amorphous Ge oxynitride with 32% N / ML-r2SCAN (remark: a learned potential made the glass) / estimated electronic band gap taking tail states into account: 2.52 eV
a-GeSiTeS (atomic ratio Ge:Si:Te:S = 42:21:21:16) / ML-HSE06 (remark: a learned potential made the glass) / estimated band gap excluding tail states: 1.57 eV
a-Mg–Al–Sc–O (24.7 at.% Mg, 17.5 at.% Al, 2.7 at.% Sc and 55.1 at.% O) / ML-r2SCAN (remark: a learned potential made the glass) / estimated electronic band gap taking tail states into account: 3.67 eV
a-SnAsSeS (atomic ratio Sn:As:Se:S = 32:6:27:35) / ML-r²SCAN+D3 (remark: a learned potential made the glass) / estimated band gap excluding tail states: 1.48 eV
a-Si–Y–Ti–O–N (19.4 at.% Si, 16.6 at.% Y, 3.6 at.% Ti, 39.2 at.% O and 21.1 at.% N) / ML-HSE06 (remark: a learned potential made the glass) / estimated electronic band gap taking tail states into account: 3.52 eV
a-SiSbSe (atomic ratio Si:Sb:Se = 18:8:74) / ML-HSE06 (remark: a learned potential made the glass) / estimated band gap excluding tail states: 2.33 eV
a-SiAsTeSe (atomic ratio Si:As:Te:Se = 8:16:52:24) / ML-HSE06 (remark: a learned potential made the glass) / estimated band gap excluding tail states: 1.57 eV
a-AsSbS (atomic ratio As:Sb:S = 16:7:77) / ML-r²SCAN+D3 (remark: a learned potential made the glass) / estimated band gap excluding tail states: 1.91 eV
a-SnTaSbTeSe (atomic ratio Sn:Ta:Sb:Te:Se = 17:8:21:46:8) / ML-r²SCAN+D3 (remark: a learned potential made the glass) / estimated band gap excluding tail states: 1.14 eV
amorphous Ge23Si12Se65 / ML-r²SCAN+D3 (remark: a learned potential made the glass) / estimated band gap excluding tail states: 1.78 eV
a-Al–Si–La–O (19.3 at.% Al, 14.1 at.% Si, 3.7 at.% La and 62.8 at.% O) / ML-r2SCAN (remark: a learned potential made the glass) / estimated electronic band gap taking tail states into account: 4.26 eV
a-SiTeSeS (atomic ratio Si:Te:Se:S = 25:43:24:8) / ML-r²SCAN+D3 (remark: a learned potential made the glass) / estimated band gap excluding tail states: 1.53 eV
a-AsSbTeS (atomic ratio As:Sb:Te:S = 13:21:20:46) / ML-r²SCAN+D3 (remark: a learned potential made the glass) / estimated band gap excluding tail states: 1.35 eV
a-Si–Sc–Mg–O (18.7 at.% Si, 12.7 at.% Sc, 6 at.% Mg and 62.5 at.% O) / ML-r2SCAN (remark: a learned potential made the glass) / estimated electronic band gap taking tail states into account: 4.30 eV
a-Al–Ge–Ti–O (23.5 at.% Al, 10.1 at.% Ge, 3.7 at.% Ti and 62.8 at.% O) / ML-r2SCAN (remark: a learned potential made the glass) / estimated electronic band gap taking tail states into account: 3.43 eV
amorphous Se74Ti26 oxide / ML-HSE06 (remark: a learned potential made the glass) / estimated electronic band gap taking tail states into account: 3.97 eV
amorphous Au59Si32Y9 oxide / ML-r2SCAN (remark: a learned potential made the glass) / estimated electronic band gap taking tail states into account: 2.50 eV
amorphous La77Sb23 oxide / ML-HSE06 (remark: a learned potential made the glass) / estimated electronic band gap taking tail states into account: 4.44 eV
amorphous Se90Al10 oxide / ML-HSE06 (remark: a learned potential made the glass) / estimated electronic band gap taking tail states into account: 4.31 eV
a-GaGeTeSe (atomic ratio Ga:Ge:Te:Se = 11:36:18:35) / ML-r²SCAN+D3 (remark: a learned potential made the glass) / estimated band gap excluding tail states: 1.34 eV
a-Al–Si–O–N (22 at.% Al, 15.9 at.% Si, 56.5 at.% O and 5.6 at.% N) / ML-HSE06 (remark: a learned potential made the glass) / estimated electronic band gap taking tail states into account: 4.81 eV
amorphous Al50As36Y14 oxide / ML-HSE06 (remark: a learned potential made the glass) / estimated electronic band gap taking tail states into account: 4.97 eV
a-SiAsTeSe (atomic ratio Si:As:Te:Se = 8:22:22:48) / ML-r²SCAN+D3 (remark: a learned potential made the glass) / estimated band gap excluding tail states: 1.47 eV
a-Mg–Si–Sr–O–N (17.5 at.% Mg, 16.1 at.% Si, 11.2 at.% Sr, 43.6 at.% O and 11.6 at.% N) / ML-HSE06 (remark: a learned potential made the glass) / estimated electronic band gap taking tail states into account: 3.88 eV
a-AlAsSbSe (atomic ratio Al:As:Sb:Se = 4:7:24:65) / ML-r²SCAN+D3 (remark: a learned potential made the glass) / estimated band gap excluding tail states: 1.33 eV
a-Si–Y–Sc–O–N (26.2 at.% Si, 8.5 at.% Y, 3.8 at.% Sc, 43.1 at.% O and 18.5 at.% N) / ML-r2SCAN (remark: a learned potential made the glass) / estimated electronic band gap taking tail states into account: 3.49 eV
a-GaGe (atomic ratio Ga:Ge = 17:83) / ML-r²SCAN+D3 (remark: a learned potential made the glass) / estimated band gap excluding tail states: 1.42 eV
amorphous Mg47Si44La9 oxynitride with 6% N / ML-HSE06 (remark: a learned potential made the glass) / estimated electronic band gap taking tail states into account: 4.84 eV
a-GaGeS (atomic ratio Ga:Ge:S = 17:17:66) / ML-r²SCAN+D3 (remark: a learned potential made the glass) / estimated band gap excluding tail states: 2.18 eV
a-AsTeSe (atomic ratio As:Te:Se = 27:10:63) / ML-HSE06 (remark: a learned potential made the glass) / estimated band gap excluding tail states: 1.99 eV
amorphous Pt54Si46 oxide / ML-HSE06 (remark: a learned potential made the glass) / estimated electronic band gap taking tail states into account: 4.12 eV
amorphous Si82Mg14Y4 oxide / ML-HSE06 (remark: a learned potential made the glass) / estimated electronic band gap taking tail states into account: 5.80 eV